# Neural-network predictions for materials that may not exist (not simulated directly)

[ML-r2SCAN] CoSi64 in P-43m, No. 215: bulk modulus = 97 GPa
[ML-r2SCAN+rVV10 with HSE06 band edges] 1L MoTe2 supported on Zn (10-10) (remark: this method failed a lab check): electron barrier = 0.61 eV
[ML-HSE06] amorphous Ti0.57Si0.43O1.77N0.15 (remark: a learned potential made the glass): estimated gap with tail states = 3.58 eV
[ML-r2SCAN] palladium in P63/mmc, No. 194, dilute Ru dopant: heat of solution from its element = 0.39 eV
[ML-r2SCAN+rVV10] Ba2TeO3 in P21, No. 4: hole mass = 1.91 m_e
[ML-r2SCAN+rVV10] Cu3Au(111) on Al-ended Ti3AlC2(0001) (312 MAX structure) (remark: this method failed a lab check): work of separation = 3.10 J/m²
[ML-r2SCAN+rVV10 with HSE06 band edges] ZnTbCsS3 in Cmcm, No. 63, Tb vacancy defect, in the growth regime where the defect forms most readily (remark: further charges may be stable): formation energy with Fermi level in mid gap = 1.73 eV
[ML-r2SCAN] Ni3CuIn8Ti8 in I4/mmm, No. 139: formation energy = -0.28 eV/atom